Surrogate-model predictions

ML-estimated r2SCAN+rVV10 gives trigonal PtSe2(0001) grown on tetragonal MnF2(100) (remark: this method failed a lab check: work of separation) a work of separation of 0.29 J/m². ML-estimated r2SCAN+rVV10 predicts that CsCl-type NdZn(100) grown on cubic CsF(100) (remark: this method failed a lab check: work of separation) has a work of separation of 0.61 J/m². ML-estimated r2SCAN+rVV10 predicts that tetragonal Hf3Ge2(110) grown on hexagonal NbSe2(0001) has a work of separation of 1.78 J/m². ML-estimated r2SCAN+rVV10 gives TiSi2(010) (Fddd) grown on α-Ga(111) a work of separation of 2.14 J/m². ML-estimated r2SCAN+rVV10 gives trigonal Te(10-10) grown on tetragonal Cu2CdSiTe4(103) a work of separation of 0.33 J/m². ML-estimated r2SCAN+rVV10 gives rhombohedral PdCoO2(01-12) grown on rhombohedral CsGeI3(11-20) (remark: this method failed a lab check: work of separation) a work of separation of 0.52 J/m². ML-estimated r2SCAN+rVV10 predicts that a Zn(0001)/MoO3(100) (molybdite structure) stack (remark: this method failed a lab check: a work of adhesion's change between two substrates) has a work of separation of 0.7 J/m². ML-estimated r2SCAN+rVV10 predicts that fcc Al(110) grown on fcc Ni(100) has a work of separation of 4.16 J/m². ML-estimated r2SCAN+rVV10 gives rhombohedral B6As(10-11) grown on trigonal ZrS2(0001) a work of separation of 1.08 J/m². ML-estimated r2SCAN+rVV10 gives cubic Gd2O3(110) grown on perovskite YScO3(100) a work of separation of 1.96 J/m². ML-estimated r2SCAN+rVV10 predicts that δ-NbN(100) grown on CrB-type TaB(010) has a work of separation of 3.63 J/m². ML-estimated r2SCAN+rVV10 predicts that cubic HfB12(100) grown on hexagonal LaCu2(0001) has a work of separation of 3.44 J/m². ML-estimated r2SCAN+rVV10 predicts that Fd-3m LuRh2(100) on R-3c LaAlO3(10-14) (remark: this method failed a lab check: work of separation) has a work of separation of 1.96 J/m². ML-estimated r2SCAN+rVV10 predicts that monoclinic TaSb2(10-1) grown on 1T-PtTe2(0001) has a work of separation of 0.43 J/m². ML-estimated r2SCAN+rVV10 predicts that tetragonal MnAl(001) grown on ferroelectric orthorhombic ZrO2(110) (remark: this method failed a lab check: work of separation) has a work of separation of 1.91 J/m². ML-estimated r2SCAN+rVV10 gives cubic Cs2TeBr6(111) grown on trigonal AgScSe2(10-10) a work of separation of 0.29 J/m². ML-estimated r2SCAN+rVV10 predicts that tetragonal Ti5Si4(101) grown on cubic TiC(100) has a work of separation of 2.93 J/m². ML-estimated r2SCAN+rVV10 predicts that Fm-3m Pt(110) on F-43m GaSb(100) (remark: this method failed a lab check: work of separation) has a work of separation of 3.26 J/m². ML-estimated r2SCAN+rVV10 gives hexagonal SrPd5(0001) grown on rock-salt LaBi(100) a work of separation of 2.46 J/m². ML-estimated r2SCAN+rVV10 gives cubic ThN(100) grown on fcc Cu(111) a work of separation of 2.43 J/m². ML-estimated r2SCAN+rVV10 gives Pm-3m TbHg(100) on Fm-3m Au(111) a work of separation of 3.2 J/m². ML-estimated r2SCAN+rVV10 gives antiperovskite Ti3InN(110) grown on rhombohedral RbTmS2(10-14) (remark: this method failed a lab check: work of separation) a work of separation of 1.92 J/m². ML-estimated r2SCAN+rVV10 predicts that Pm-3m TbHg(110) on P-3m1 ZrSe2(0001) (remark: this method failed a lab check: work of separation) has a work of separation of 1.39 J/m². ML-estimated r2SCAN+rVV10 predicts that C15 MgCu2(100) grown on orthorhombic Ag2BaSnS4(001) (remark: this method failed a lab check: work of separation) has a work of separation of 1.71 J/m². ML-estimated r2SCAN+rVV10 gives SnSe(010) (Cmcm) grown on trigonal Te(10-10) a work of separation of 0.36 J/m². ML-estimated r2SCAN+rVV10 predicts that tetragonal CuAlS2(110) grown on orthorhombic BaZnOS(110) has a work of separation of 1.13 J/m². ML-estimated r2SCAN+rVV10 gives I41/amd Sn(110) on Pm-3m HfRu(100) a work of separation of 3.54 J/m². ML-estimated r2SCAN+rVV10 gives a Ce(111)/RuO2(101) (rutile structure) stack (remark: this method has passed no lab check, and failed one on pairs that react) a work of separation of 5.29 J/m². ML-estimated r2SCAN+rVV10 gives orthorhombic antiperovskite Sr3SiO(010) grown on cubic Lu2Ti2O7(100) a work of separation of 2.25 J/m². ML-estimated r2SCAN+rVV10 predicts that orthorhombic SrRuO3(100) grown on hexagonal WS2(0001) (remark: this method failed a lab check: work of separation) has a work of separation of 0.8 J/m². ML-estimated r2SCAN+rVV10 gives Mg(0001) on N-ended Ta2N(−12−11) (ε-Fe2N structure) (remark: this method has passed no lab check, and failed one on pairs that react) a work of separation of 2.45 J/m². ML-estimated r2SCAN+rVV10 predicts that α-Pt2Si(112) grown on fcc Al(110) has a work of separation of 3.07 J/m².